Estimated by a model fitted to DFT

[ML-r2SCAN+rVV10] Si(100)/Ca2GeO4(010): ideal work of separation = 1.84 J m-2
[ML-r2SCAN+rVV10] Ca2Ta2O7(100)/Ag2BaSnSe4(001): ideal work of separation = 1.12 J m-2
[ML-r2SCAN+rVV10] ThRh3(111)/ScSb(100): ideal work of separation = 2.35 J m-2
[ML-r2SCAN+rVV10] PbI2(0001) [4H polytype]/K3Bi(0001): ideal work of separation = 0.25 J m-2
[ML-r2SCAN+rVV10] Na(111)/MoSe2(0001) (remark: this method failed a lab check: work of separation): ideal work of separation = 0.7 J m-2
[ML-r2SCAN+rVV10] NbAu2(10-10)/Ti(0001): ideal work of separation = 4.65 J m-2
[ML-r2SCAN+rVV10] Fm-3m TiC(100) on Pm-3m TlCl(100) (remark: this method failed a lab check: work of separation): ideal work of separation = 0.28 J m-2
[ML-r2SCAN+rVV10] RbSmO2(10-14)/rhombohedral LaAlO3(10-14): ideal work of separation = 0.98 J m-2